Estimates from a network trained on simulations for real and hypothetical materials (not simulated directly).

[ML-r2SCAN] a-S25Sb23Se52 (remark: a learned potential made the glass): static relative permittivity ε_r = 17.1
[ML-r2SCAN] amorphous La78Si22 oxynitride with 50% N (remark: a learned potential made the glass): static relative permittivity ε_r = 26.2
[ML-r2SCAN] amorphous Al67Li21Y12 oxide (remark: a learned potential made the glass): static relative permittivity ε_r = 9.4
[ML-r2SCAN] a-Zr0.62Ti0.25Nb0.13O2.065 (remark: a learned potential made the glass): static relative permittivity ε_r = 25.1